These calculated values have been blurred a little, so none is exact

approximate HSE06 gives Si on Ge's site next to a vacancy of Ge in quartz-type GeO2 (remark: the host may rearrange around Si_Ge–v_Ge(-2); Si_Ge–v_Ge can rearrange into a lower defect; v_Ge can rearrange into a lower defect) an association energy for Si_Ge(0) + v_Ge(-2) → Si_Ge–v_Ge(-2) of -0.08 eV. approximate HSE06 gives the Al_Hf-Sn_Hf complex in monoclinic HfO2 a E(-1/-3) − E_VBM of 4.43 eV. approximate HSE06 predicts that the 1NN complex of Sr occupying one Hf site with an empty O lattice site in Hf0.5Zr0.5O2 in hafnia's polar orthorhombic form, with Hf and Zr in alternate (001) planes (remark: the host may rearrange around Sr_Hf–v_O(+2)) has a binding energy (positive if they attract) (Sr_Hf(0) + v_O(+2) → Sr_Hf–v_O(+2)) of 1.32 eV. approximate HSE06 gives Zn on In's site in bixbyite In2O3 a 0/-1 level, VBM-referenced of 0.93 eV.